rhombohedral Mn3Cu3Ga2 [R3m, #160], (11-20) facet
functional: ML-r²SCAN
ΔE_F* (r2SCAN): -1.26 eV

monoclinic HfZr6Sc4WN11 [C2/c, #15]
functional: ML-r²SCAN
estimated energy gap: 0.00 eV

a-P0.64In0.2Bi0.16O2.14
functional: ML-r²SCAN+rVV10
remark: a learned potential made the glass
density (d): 4.25 g/cm³

orthorhombic TiPd2Cu [Immm, #71], (112) facet
functional: ML-r²SCAN
E_surf: 1.76 J/m²

tetragonal Dy15Ti5As3S19 [I4/m, #87]
functional: ML-r²SCAN
direction-averaged coefficient of linear thermal expansion (CLTE) at 300 K: 10.5 ppm/K

monoclinic ZrF3 [C2/m, #12]
functional: ML-r²SCAN+rVV10
hole effective mass: 2.47 m_0

orthorhombic ZrCoCu [Imma, #74], (121) facet
functional: ML-r²SCAN
WF: 3.97 eV

trigonal ordered K0.5Li1.5S [P-3m1, #164]
functional: ML-r²SCAN
clamped-ion permittivity ε_∞ computed with the r2SCAN functional: 3.45

tetragonal W5As4 [I4/m, #87]
functional: ML-r²SCAN
formation energy per atom: -0.07 eV per atom

CsScS2 [P3121]
functional: ML-r²SCAN
remark: without LO-TO splitting
ω_max(Γ): 397 cm-1

amorphous Li80La20 oxynitride with 28% N
functional: ML-r²SCAN+rVV10
remark: a learned potential made the glass
ΔE_f: -1.99 eV per atom

TaSi2 on β-Ga2O3(100)
functional: ML-r²SCAN with HSE06 band edges
remark: this method failed a lab check
Schottky barrier to the conduction band: 0.38 eV

tetragonal ZrSnMn [P4/nmm, #129], (001) facet
functional: ML-RPBE
energy of adsorption of CO (GGA-RPBE): -0.79 eV

NbRh3/Ga2AsSb(001)
functional: ML-r²SCAN with HSE06 band edges
remark: this method failed a lab check
Schottky barrier to the conduction band: 0.20 eV

ZrMo2 on AlGaN2(0001)
functional: ML-r²SCAN with HSE06 band edges
remark: this method failed a lab check
Schottky barrier to the conduction band: 1.13 eV

monoclinic Be2Si2AsP3 [C2, #5]
functional: ML-r²SCAN
direction-averaged coefficient of linear thermal expansion (CLTE) at 300 K: 4.6 ppm/K